Machine-learning estimates

Fe2Rh5Si in #55 / ML-r2SCAN / modulus of rigidity (G): 97 GPa
Mg2SnSe4 in #74 / ML-r2SCAN+rVV10 / modulus of rigidity (G): 23.6 GPa